Estimates, from a fitted model

Columns: ML-estimated lattice thermal conductivity [W m⁻¹ K⁻¹]; ML-estimated Debye temperature [K]
orthorhombic Ca2GeTe4 (Pnma, no. 62): 0.80 178
tetragonal Ag2CdSnS4 (I-42m, no. 121): 0.75 204
Mo6LaS8: 3.50 337
Na0.32K0.68AsSe2: 0.66 168
Pt2.95Ga0.71N0.29: 2.07 250
SrKSb: 1.21 201
PrRuSb2: 2.67 245
AlVGa2: 10.4 500